{"formula": "Cmcm ScGe(001) on Ima2 Sr2In2O5(100)", "xc": "ML-r2SCAN+rVV10 with HSE06 band edges", "remark": "this method failed a lab check", "E_c − E_F at the interface [eV]": 0.17}
{"formula": "cubic La(100)/orthorhombic BaB2Se6(001)", "xc": "ML-r2SCAN+rVV10 with HSE06 band edges", "remark": "this method failed a lab check", "E_c − E_F at the interface [eV]": 0.83}
{"formula": "cubic ScAl3(100)/orthorhombic SiSe2(100)", "xc": "ML-r2SCAN+rVV10 with HSE06 band edges", "remark": "this method failed a lab check", "E_c − E_F at the interface [eV]": 0.43}
{"formula": "cubic Al(100)/monoclinic LaVO4(010)", "xc": "ML-r2SCAN+rVV10 with HSE06 band edges", "remark": "this method failed a lab check", "E_c − E_F at the interface [eV]": 0.54}
{"formula": "Pm-3m Sr3SnO(110) on I41/a CaMoO4(001)", "xc": "ML-r2SCAN+rVV10 with HSE06 band edges", "remark": "this method failed a lab check", "E_c − E_F at the interface [eV]": 0.39}
{"formula": "tetragonal PaAs2(001)/tetragonal Ba2HfS4(110)", "xc": "ML-r2SCAN+rVV10 with HSE06 band edges", "remark": "this method failed a lab check", "E_c − E_F at the interface [eV]": -0.17}
{"formula": "Pm-3m ScAl3(110) on P4/nmm LaOCl(001), fit 2", "xc": "ML-r2SCAN+rVV10 with HSE06 band edges", "remark": "this method failed a lab check", "E_c − E_F at the interface [eV]": 0.95}
{"formula": "hexagonal C(0001)/tetragonal TaBO4(110)", "xc": "ML-r2SCAN+rVV10 with HSE06 band edges", "remark": "this method failed a lab check", "E_c − E_F at the interface [eV]": 0.66}
{"formula": "Im-3m Ta(110) on Fd-3m MgIn2S4(100)", "xc": "ML-r2SCAN+rVV10 with HSE06 band edges", "remark": "this method failed a lab check", "E_c − E_F at the interface [eV]": 0.29}
{"formula": "tetragonal WSi2(110)/hexagonal MoSe2(0001)", "xc": "ML-r2SCAN+rVV10 with HSE06 band edges", "remark": "this method failed a lab check", "E_c − E_F at the interface [eV]": 0.47}
{"formula": "hexagonal AuSn(10-11)/cubic AlP(110)", "xc": "ML-r2SCAN+rVV10 with HSE06 band edges", "remark": "this method failed a lab check", "E_c − E_F at the interface [eV]": 0.92}
{"formula": "cubic ScSb(100)/cubic Cs2PtCl6(110)", "xc": "ML-r2SCAN+rVV10 with HSE06 band edges", "remark": "this method failed a lab check", "E_c − E_F at the interface [eV]": 0.55}
{"formula": "hexagonal Ti2GaN(0001)/orthorhombic Ba2In2O5(100)", "xc": "ML-r2SCAN+rVV10 with HSE06 band edges", "remark": "this method failed a lab check", "E_c − E_F at the interface [eV]": 0.04}
{"formula": "P21/c Co2Al9(101) on C2/c CaGa4O7(110)", "xc": "ML-r2SCAN+rVV10 with HSE06 band edges", "remark": "this method failed a lab check", "E_c − E_F at the interface [eV]": 0.30}
{"formula": "rhombohedral HgIn(10-14)/orthorhombic LaGaO3(110)", "xc": "ML-r2SCAN+rVV10 with HSE06 band edges", "remark": "this method failed a lab check", "E_c − E_F at the interface [eV]": 1.77}
{"formula": "Fm-3m Ag(111) on Pnma SrY2O4(100)", "xc": "ML-r2SCAN+rVV10 with HSE06 band edges", "remark": "this method failed a lab check", "E_c − E_F at the interface [eV]": 3.21}
{"formula": "hexagonal Ru7B3(0001)/rhombohedral CaSnO3(10-14), fit 2", "xc": "ML-r2SCAN+rVV10 with HSE06 band edges", "remark": "this method failed a lab check", "E_c − E_F at the interface [eV]": 1.14}
{"formula": "cubic HoTl(110)/cubic Li2S(111)", "xc": "ML-r2SCAN+rVV10 with HSE06 band edges", "remark": "this method failed a lab check; 4f levels left out", "E_c − E_F at the interface [eV]": 1.06}
{"formula": "hexagonal TaB2(10-11)/cubic SnTe(100)", "xc": "ML-r2SCAN+rVV10 with HSE06 band edges", "remark": "this method failed a lab check", "E_c − E_F at the interface [eV]": 0.25}
{"formula": "hexagonal Co(0001)/hexagonal AgCoO2(0001)", "xc": "ML-r2SCAN+rVV10 with HSE06 band edges", "remark": "this method failed a lab check", "E_c − E_F at the interface [eV]": 1.66}
{"formula": "cubic SrHg(111)/cubic PbS(111), fit 4", "xc": "ML-r2SCAN+rVV10 with HSE06 band edges", "remark": "this method failed a lab check", "E_c − E_F at the interface [eV]": -0.35}
{"formula": "orthorhombic Ga(111)/rhombohedral Ba3V2O8(01-15)", "xc": "ML-r2SCAN+rVV10 with HSE06 band edges", "remark": "this method failed a lab check", "E_c − E_F at the interface [eV]": 0.92}
{"formula": "cubic TaC(100)/hexagonal SrCuAs(10-10)", "xc": "ML-r2SCAN+rVV10 with HSE06 band edges", "remark": "this method failed a lab check", "E_c − E_F at the interface [eV]": 0.59}
{"formula": "tetragonal MnPt(110)/cubic ZnTe(110)", "xc": "ML-r2SCAN+rVV10 with HSE06 band edges", "remark": "this method failed a lab check", "E_c − E_F at the interface [eV]": 1.02}
{"formula": "orthorhombic ZrPtGe(001)/orthorhombic Ca2Ge(001)", "xc": "ML-r2SCAN+rVV10 with HSE06 band edges", "remark": "this method failed a lab check", "E_c − E_F at the interface [eV]": 0.59}
{"formula": "cubic Pt(100)/cubic Rb2Se(111), fit 2", "xc": "ML-r2SCAN+rVV10 with HSE06 band edges", "remark": "this method failed a lab check", "E_c − E_F at the interface [eV]": 0.45}
{"formula": "cubic Ta(100)/tetragonal NbBO4(100)", "xc": "ML-r2SCAN+rVV10 with HSE06 band edges", "remark": "this method failed a lab check", "E_c − E_F at the interface [eV]": 0.53}
{"formula": "tetragonal TaAs(001)/cubic PtP2(100)", "xc": "ML-r2SCAN+rVV10 with HSE06 band edges", "remark": "this method failed a lab check", "E_c − E_F at the interface [eV]": 1.11}
{"formula": "P63/mmc Dy(0001) on Ia-3 Ho2O3(110)", "xc": "ML-r2SCAN+rVV10 with HSE06 band edges", "remark": "this method failed a lab check; 4f levels left out", "E_c − E_F at the interface [eV]": 0.89}
{"formula": "P213 CoSi(111) on Pmmm KAuO2(011)", "xc": "ML-r2SCAN+rVV10 with HSE06 band edges", "remark": "this method failed a lab check", "E_c − E_F at the interface [eV]": 0.93}
{"formula": "cubic YbIn(110)/orthorhombic Ca3VN3(100), fit 2", "xc": "ML-r2SCAN+rVV10 with HSE06 band edges", "remark": "this method failed a lab check", "E_c − E_F at the interface [eV]": 0.90}
{"formula": "cubic YZn(110)/tetragonal Ga2Te5(101)", "xc": "ML-r2SCAN+rVV10 with HSE06 band edges", "remark": "this method failed a lab check", "E_c − E_F at the interface [eV]": 0.52}